Q: What does ML-r²SCAN+rVV10 give for C2H6N4O4PK in #43 (at 300 kelvin)?
A: The 50% quantile of the κ_L-weighted phonon frequency distribution is 44.5 cm-1.